Estimates, from a fitted model

Columns: ML-estimated forbidden gap [electron-volts]; ML-estimated average atomic volume [Å³]; ML-estimated incompressibility [GPa]
RbBaFeO3: 2.61 18.7 59
Lu2PbSe4: 1.41 26 58
Er1 I1 Nd2 O4: 4.21 18.5 79
La1.02In1.66Al0.3Ga1.02P4: 1.37 23 70
BeSc0.4Ga1.6Se4: 2.47 23 48.4
Ga2 Ge2 H4 O9: 5.27 10.8 61
Cd4 Cl6 S2 Zn1: 3.55 25 31.7
Au1 Ba1 Mg1 S4 Tl1: 1.71 25 39.5
As2 Cl3 Pr5 S9: 2.54 24 48.1
Br3 Cd4 Cl7 Rb2: 4.35 29 17.5
TcPbBr0.08Cl0.92O4: 2.82 17.3 24.2
HfS1.95Te0.05: 1.73 23 38.1
Bi1 O1 S2 Sm1: 1.03 22 71
RhBr3: 1.50 26 23.5
Au1 B3 Ca4 O10: 2.96 12.0 90
Li2Cd0.04Zn0.96SnS4: 2.89 21 43.5
Na2Ti2O5: 3.84 12.7 85
Cs1 H6 In1 Rb2: 3.64 21 13.9
La2.6Ba0.4Te4: 0.95 33 53
Cs4 Ge4 Hg6 Pb1 Se17: 1.95 31 19.8
As1 Ge1 Pt1: 0.71 17.6 158
F1 Ta1 Te2: 0.59 25 33.7
Al1 Cu1 Ga1 Se4: 2.03 23 48.7
P6 Sn1 Zn7: 1.12 18.9 70